# Values estimated by a neural network for known or invented materials (not simulated directly)

ML-r2SCAN+rVV10 with HSE06 band edges run on hexagonal PbI2(0001) grown on trigonal Pd3P2S8(0001) finished: valence offset (film less substrate) = 0.60 eV
ML-r2SCAN+rVV10 with HSE06 band edges run on cubic MgSe(100) grown on orthorhombic YF3(010) finished: valence offset (film less substrate) = 5.74 eV
ML-r2SCAN+rVV10 with HSE06 band edges run on α-Li3N(11-20) grown on cubic ZnS(111)A finished: valence offset (film less substrate) = 1.20 eV
ML-r2SCAN+rVV10 with HSE06 band edges run on trigonal CaMg2As2(0001) grown on rhombohedral GeTe(11-20) finished: valence offset (film less substrate) = -0.15 eV
ML-r2SCAN+rVV10 with HSE06 band edges run on rhombohedral Al2O3(01-12) grown on palmierite-type Ba3V2O8(01-12) finished: valence offset (film less substrate) = 0.13 eV
ML-r2SCAN+rVV10 with HSE06 band edges run on orthorhombic ZnSiN2(010) grown on cubic C(110) finished: valence offset (film less substrate) = -1.34 eV
ML-r2SCAN+rVV10 with HSE06 band edges run on chalcopyrite MgGeAs2(001) grown on orthorhombic GeSe(100) finished: valence offset (film less substrate) = -0.03 eV
ML-r2SCAN+rVV10 with HSE06 band edges run on cubic LiCl(100) grown on orthorhombic BaZnOS(110) finished: valence offset (film less substrate) = -2.74 eV
ML-r2SCAN+rVV10 with HSE06 band edges run on cubic ZnSe(110) grown on orthorhombic Sr2SnS4(010), lattice match 2 finished: valence offset (film less substrate) = 0.68 eV
ML-r2SCAN+rVV10 with HSE06 band edges run on γ-Bi2MoO6(100) grown on orthorhombic GdAlO3(001) (remark: 4f levels left out) finished: valence offset (film less substrate) = 0.12 eV
ML-r2SCAN+rVV10 with HSE06 band edges run on rock-salt MgO(100) grown on rhombohedral Ga7Te10(01-12) finished: valence offset (film less substrate) = -2.32 eV
ML-r2SCAN+rVV10 with HSE06 band edges run on orthorhombic Cs2S3(010) grown on tetragonal InGaSb2(100) [zincblende (110)] finished: valence offset (film less substrate) = -1.09 eV
ML-r2SCAN+rVV10 with HSE06 band edges run on monoclinic SrBi2O4(100) grown on tetragonal TlSe(100) finished: valence offset (film less substrate) = -0.59 eV
ML-r2SCAN+rVV10 with HSE06 band edges run on rhombohedral Bi2Te3(0001) grown on antiperovskite K3AuO(100) finished: valence offset (film less substrate) = -0.49 eV
ML-r2SCAN+rVV10 with HSE06 band edges run on Pnma MoO3(100) on I-42d CuGaSe2(110) finished: valence offset (film less substrate) = -2.60 eV
ML-r2SCAN+rVV10 with HSE06 band edges run on Pnma Sb2S3(100) on Pnma CaZrO3(010) finished: valence offset (film less substrate) = 1.92 eV
ML-r2SCAN+rVV10 with HSE06 band edges run on tetragonal CuInSe2(110) grown on cubic InAs(110) finished: valence offset (film less substrate) = -0.14 eV
ML-r2SCAN+rVV10 with HSE06 band edges run on orthorhombic Na3AgO2(110) grown on cubic MgAl2O4(110) finished: valence offset (film less substrate) = 2.64 eV
ML-r2SCAN+rVV10 with HSE06 band edges run on tetragonal PbTiO3(210) grown on monoclinic BiVO4(110) finished: valence offset (film less substrate) = 0.95 eV
ML-r2SCAN+rVV10 with HSE06 band edges run on P-4m2 InGaAs2(100) [zincblende (110)] on I-42m Cu2CdSnS4(001) finished: valence offset (film less substrate) = 0.29 eV
ML-r2SCAN+rVV10 with HSE06 band edges run on Pnnm FeAs2(010) on P42/mnm MgH2(110) finished: valence offset (film less substrate) = 2.14 eV
ML-r2SCAN+rVV10 with HSE06 band edges run on orthorhombic Ag2SO4(011) grown on tetragonal SmSF(001) (remark: 4f levels left out) finished: valence offset (film less substrate) = -0.32 eV
ML-r2SCAN+rVV10 with HSE06 band edges run on tetragonal Cu2CdSiTe4(001) grown on monoclinic Ag2SiS3(001) finished: valence offset (film less substrate) = 1.10 eV
ML-r2SCAN+rVV10 with HSE06 band edges run on half-Heusler VFeSb(110) grown on tetragonal ZnCN2(110) finished: valence offset (film less substrate) = 1.94 eV